# Learned estimates of DFT results for known or invented materials (not first-principles results)

According to ML-r2SCAN meta-GGA, Zr₇Ti₂Y₃ (R3̄m) (remark: probably metallic, and in good metals electrons carry most of the heat) has a minimum lattice thermal conductivity of 0.618 W/m-K.

According to ML-r²SCAN+rVV10, Zr2BiS6 (C2/m) has a magnetic moment of 0.000 μB/atom.

At the ML-r²SCAN+rVV10 level, Pu₃PaRb₃S₈ (R3̄m) shows an ab-plane hole mass of 15.2 m_0.

At the ML-r²SCAN+U level, Co₅NdSr₄O₁₅ (C2) (remark: 4f moments left out) shows a normalized volume derivative of the magnetic moment, (V/M)(dM/dV) of 0.40.

According to ML-r²SCAN shifted to the HSE06 gap, Zn2SnS4 (I-42m) has an index of refraction at 589 nm for light polarized perpendicular to the c-axis of 2.50.

At the ML-r2SCAN meta-GGA level, CrSr₂N₂ (C2/m) shows a magnetic moment of 0.000 μB/atom.

At the ML-r²SCAN with HSE06 band edges level, a missing sulfur atom in AlCuGeS₄ (I4̄) (under the most favorable growth conditions for the defect) (remark: further charges may be stable) shows a formation energy at the VBM for charge state +1 of 1.56 eV.

According to ML-r2SCAN meta-GGA, Ga₃In₂Ca₃ (Cmcm) has a largest principal plasma frequency of 3.52 eV.